Estimates for ideal, clean interfaces

compound & functional & remark & work of interfacial separation [J m-2] \\
\hline
P-6m2 NbN(10-10) on R32 Ni3Se2(01-12) & estimated r2SCAN+rVV10 & - & 0.39 \\
tetragonal Y$_2$BiO$_2$(001) covered by hexagonal TiB$_2$(10-12) & estimated r2SCAN+rVV10 & - & 2.71 \\
hexagonal CaAgAs(10-10) covered by trigonal PtSe$_2$(0001) & estimated r2SCAN+rVV10 & this method failed a lab check: work of separation & 0.79 \\
Pm-3m Ti3AlN(110) on P63/mmc Tb(10-10) & estimated r2SCAN+rVV10 & - & 3.08 \\
PbFCl-type LaSF(001) covered by monoclinic Ni$_3$Sn$_4$(001) & estimated r2SCAN+rVV10 & this method failed a lab check: work of separation & 0.92 \\
Pnma PtSi(101) on F-43m InSb(110) & estimated r2SCAN+rVV10 & this method failed a lab check: work of separation & 1.52 \\
monoclinic CoGe(001) covered by hexagonal NbB$_2$(0001) & estimated r2SCAN+rVV10 & - & 4.63 \\
monoclinic ZrTe$_3$(001) covered by fcc Ag(110) & estimated r2SCAN+rVV10 & - & 1.11 \\
hexagonal MnAs(10-10) covered by CsCl-type PrCd(111) & estimated r2SCAN+rVV10 & - & 2.07 \\
rock-salt TbAs(100) covered by tetragonal V$_3$B$_2$(100) & estimated r2SCAN+rVV10 & - & 2.8 \\
rhombohedral Bi(01-12) covered by tetragonal Ni$_3$P(101) & estimated r2SCAN+rVV10 & - & 1.76 \\
cubic BaS(100) covered by AuCu3-type TmIn$_3$(111) & estimated r2SCAN+rVV10 & this method failed a lab check: work of separation & 0.64 \\
R-3c NdAlO3(10-14) on Fm-3m BaF2(110) & estimated r2SCAN+rVV10 & - & 0.89 \\
marcasite-type CuSe$_2$(010) covered by TaN(10-10) [P-62m] & estimated r2SCAN+rVV10 & - & 2.57 \\
chalcopyrite AgInTe$_2$(001) covered by half-Heusler TmNiSb(100) & estimated r2SCAN+rVV10 & - & 1.62 \\
cubic AlAs(110) covered by tetragonal TiAlN$_2$(110) [rock salt (100)] & estimated r2SCAN+rVV10 & this method failed a lab check: work of separation & 0.77 \\